{"formula": "Pt3Sn(111)/monolayer PtS2", "xc": "ML-r2SCAN+rVV10", "W_ad (unrelaxed) [J m-2]": 1.2}
{"formula": "interface of InGaAs (In content 50%) with ZnSeTe (Te content 62.5%), pseudomorphic on GaP(001)", "xc": "ML-HSE06 + spin-orbit coupling", "remark": "this method failed a lab check", "valence band offset of In0.5Ga0.5As with respect to ZnSe0.375Te0.625 [eV]": 0.2}
{"formula": "Sr3Tl5", "sg": "Cmcm, orthorhombic", "xc": "ML-DFT (r2SCAN)", "plasma frequency ω_p [eV]": 2.8}
{"formula": "Ag3RuF7", "sg": "Cm, monoclinic", "xc": "ML-DFT (r2SCAN)", "effective mass (holes) [m_0]": 8}
{"formula": "Td-MoTe2/monolayer BiOBr", "xc": "ML-r2SCAN+rVV10", "W_ad (unrelaxed) [J m-2]": 0.2}
{"formula": "YCuZnP2", "sg": "P-1, triclinic", "case": "P_i", "xc": "ML-hybrid DFT (HSE06)", "remark": "further charges may be stable", "donor level (0/+1) above E_v [eV]": 0.3}
{"formula": "Zr2TiFe12SiAg2", "sg": "I4/mmm, tetragonal", "xc": "ML-DFT (r2SCAN)", "bulk modulus B_0 [GPa]": 138}
{"formula": "PmRh4Hg", "sg": "F-43m, cubic", "xc": "ML-r2SCAN, quasi-harmonic to first order", "mean linear thermal expansion coefficient at 300 K from r2SCAN [×10⁻⁶ K⁻¹]": 11}
{"formula": "TiGa2Fe2Pt3", "sg": "Fmm2, orthorhombic", "xc": "ML-DFT (r2SCAN)", "E_f [eV per atom]": -0.5}
{"formula": "Mg2CdSe3", "sg": "Cc, monoclinic", "xc": "ML-HSEsol", "remark": "without LO-TO splitting", "highest-frequency Γ mode without LO–TO splitting [cm-1]": 301}
{"formula": "YB2/InP(100) metal-semiconductor junction", "xc": "ML-DFT (r2SCAN)", "interfacial energy γ [J m-2]": 0.0}
{"formula": "amorphous SiO2/HfO2 with a mixed-oxide dipole layer (50% Ag, 50% W)", "xc": "ML-DFT (r2SCAN)", "remark": "a learned potential made the glass; this method failed a lab check; the HfO2 is largely crystalline", "ΔV_th [V]": -0.68}
{"formula": "non-crystalline (Bi2O3)0.56(Nb2O5)0.44", "xc": "ML-r2SCAN+rVV10", "remark": "a learned potential made the glass", "Young's modulus of elasticity [GPa]": 57}
{"formula": "Ta2V4O13", "sg": "C2/m, monoclinic", "xc": "ML-DFT (r2SCAN)", "effective mass (holes) [m_0]": 6}
{"formula": "non-crystalline Ge41Se26S33 (at.%)", "xc": "ML-r2SCAN+rVV10", "remark": "a learned potential made the glass", "gravimetric density [g/cc]": 3.8}
{"formula": "(110) CaIn4Te3 surface", "sg": "C2/m, monoclinic", "xc": "ML-r2SCAN+rVV10", "vacuum work function [eV]": 4.0}
{"formula": "PtS2", "sg": "P-3m1", "case": "Te on S's site, in the growth that favours it most", "xc": "ML-r2SCAN+rVV10 with HSE06 band edges", "remark": "further charges may be stable", "formation energy (E_F = E_g/2) [eV]": 0.3}
{"formula": "LaWO4Cl", "sg": "P2_1/c, monoclinic", "case": "chlorine interstitial migration, ion charge: 3, path: the easiest", "xc": "ML-r2SCAN on a learned potential's paths", "migration energy barrier [eV]": 0.5}
{"formula": "(10-10) Na5GePo3 surface", "sg": "P-6, hexagonal", "xc": "ML-DFT (r2SCAN)", "COOH adsorption energy (r2SCAN) [eV]": -0.7}
{"formula": "(012) K2RbTl3PbO8 surface", "sg": "P-1, triclinic", "case": "from the bulk band edges", "xc": "ML-hybrid DFT (HSE06)", "IP [eV]": 5.7}
{"formula": "Cd15Al2Si15P32", "sg": "P-4", "case": "(110) surface", "xc": "ML-DFT (r2SCAN)", "surface energy [J m-2]": 0.9}
{"formula": "Y(0001)/monolayer GaTe", "xc": "ML-r2SCAN+rVV10 with HSE06 band edges", "remark": "this method failed a lab check", "n-type SBH [eV]": 1.0}
{"formula": "Mn2ZnC", "sg": "P6_3/mmc, hexagonal", "xc": "ML-DFT (r2SCAN)", "plasma frequency ω_p [eV]": 3.0}
{"formula": "(10-10) Yb surface", "sg": "R-3m, rhombohedral", "xc": "ML-r2SCAN+rVV10", "surface energy [J m-2]": 0.9}